Estimates, from a fitted model

Columns: ML-estimated effective mass [m_e]; ML-estimated volume per atom [Å³/atom]; ML-estimated rigidity [GPa]
MgSnAs₂, 0.08, 27, 23.6
Ag₃InK₆Sb₄, 0.26, 34, 10.4
GaNi₃InO₆, 0.30, 10.6, 70
Cd₁.₄₅Ga₁.₁Sn₀.₄₃₆₅Zr₀.₀₁₃₅O₄, 0.24, 12.2, 50
NaMg₄As₃, 0.42, 23, 24.3
KCdSb, 0.09, 32, 14.0
K₁.₉₈Rb₀.₀₂S, 0.38, 34, 10.2
RbCe2Br7, 36, 34, 9.6
OsCl4, 5.4, 25, 8.1
Pb₀.₉₆Eu₀.₀₄Te, 0.062, 33, 23.3